Values estimated by a neural network for possibly hypothetical materials (not first-principles results).

tetragonal CuAlSe2 (110)/rhombohedral GeTe (11-20) heterointerface
functional: ML-r²SCAN+rVV10 with HSE06 band edges
conduction-band offset (film minus the substrate): 0.74 eV

monoclinic Ba3As14 (010)/cubic SrCl2 (111) heterointerface
functional: ML-r²SCAN+rVV10 with HSE06 band edges
conduction-band offset (film minus the substrate): -2.10 eV

orthorhombic PbO (100)/monoclinic HfZrO4 (001) [ferroelectric hafnia (100)] heterointerface
functional: ML-r²SCAN+rVV10 with HSE06 band edges
conduction-band offset (film minus the substrate): -0.22 eV

tetragonal AgGaS2 (101)/B3 BeTe (110) heterointerface
functional: ML-r²SCAN+rVV10 with HSE06 band edges
conduction-band offset (film minus the substrate): -0.98 eV

trigonal SrZn2As2 (0001)/tetragonal SnO2 (100) heterointerface, fit 2
functional: ML-r²SCAN+rVV10 with HSE06 band edges
conduction-band offset (film minus the substrate): 1.62 eV

rhombohedral YOF (0001)/cubic LiCl (100) heterointerface
functional: ML-r²SCAN+rVV10 with HSE06 band edges
conduction-band offset (film minus the substrate): -1.26 eV

orthorhombic P (010)/hexagonal BeO (0001)A heterointerface
functional: ML-r²SCAN+rVV10 with HSE06 band edges
conduction-band offset (film minus the substrate): -5.62 eV

cubic Na2S (110)/mullite-type Bi2Al4O9 (100) heterointerface, fit 2
functional: ML-r²SCAN+rVV10 with HSE06 band edges
conduction-band offset (film minus the substrate): 0.33 eV

cubic SrF2 (110)/orthorhombic perovskite BaTiO3 (100) heterointerface
functional: ML-r²SCAN+rVV10 with HSE06 band edges
conduction-band offset (film minus the substrate): 2.95 eV

Pnnm PtO2(110) on Fd-3m Si(100), fit 3
functional: ML-r²SCAN+rVV10 with HSE06 band edges
conduction-band offset (film minus the substrate): 0.29 eV

pyrochlore-type La2Zr2O7 (110)/cubic BaSnO3 (110) heterointerface
functional: ML-r²SCAN+rVV10 with HSE06 band edges
conduction-band offset (film minus the substrate): 3.44 eV

monoclinic Ba2ZnO3 (001)/monoclinic TaON (111) heterointerface
functional: ML-r²SCAN+rVV10 with HSE06 band edges
conduction-band offset (film minus the substrate): 0.98 eV

tetragonal AlInAs2 (100) [zincblende (110)]/cubic CaSe (100) heterointerface
functional: ML-r²SCAN+rVV10 with HSE06 band edges
conduction-band offset (film minus the substrate): -0.55 eV

mullite-type Bi2Al4O9 (010)/rhombohedral Ga2O3 (01-12) heterointerface
functional: ML-r²SCAN+rVV10 with HSE06 band edges
conduction-band offset (film minus the substrate): -0.28 eV

orthorhombic Sr2Ta2O7 (010)/cubic Cu3TaS4 (110) heterointerface
functional: ML-r²SCAN+rVV10 with HSE06 band edges
conduction-band offset (film minus the substrate): -1.07 eV

kesterite-type Cu2ZnSnS4 (001)/cubic Cu3VS4 (100) heterointerface
functional: ML-r²SCAN+rVV10 with HSE06 band edges
conduction-band offset (film minus the substrate): 0.02 eV

trigonal MgI2 (0001)/tetragonal SnO2 (110) heterointerface
functional: ML-r²SCAN+rVV10 with HSE06 band edges
conduction-band offset (film minus the substrate): 3.36 eV

P3121 BaZnO2(10-10) on I4/mmm Ca4Sb2O(001)
functional: ML-r²SCAN+rVV10 with HSE06 band edges
conduction-band offset (film minus the substrate): -0.32 eV

rhombohedral La4Ti3O12 (01-12)/rhombohedral Al2O3 (01-12) heterointerface
functional: ML-r²SCAN+rVV10 with HSE06 band edges
conduction-band offset (film minus the substrate): -3.35 eV

Pnma K2SO4(100) on I-42d CuInSe2(101)
functional: ML-r²SCAN+rVV10 with HSE06 band edges
conduction-band offset (film minus the substrate): 4.37 eV

orthorhombic Ba3P4 (010)/rhombohedral RbHoO2 (10-14) heterointerface, fit 2
functional: ML-r²SCAN+rVV10 with HSE06 band edges
remark: 4f levels left out
conduction-band offset (film minus the substrate): -1.73 eV

monoclinic La2Si2O7 (001)/orthorhombic ScAlN2 (010) [wurtzite (10-10)] heterointerface
functional: ML-r²SCAN+rVV10 with HSE06 band edges
conduction-band offset (film minus the substrate): 0.40 eV

rhombohedral RbLuS2 (10-14)/tetragonal PrOI (001) heterointerface
functional: ML-r²SCAN+rVV10 with HSE06 band edges
remark: 4f levels left out
conduction-band offset (film minus the substrate): 0.68 eV

scheelite-type CaWO4 (001)/tetragonal BAsO4 (100) heterointerface
functional: ML-r²SCAN+rVV10 with HSE06 band edges
conduction-band offset (film minus the substrate): 0.83 eV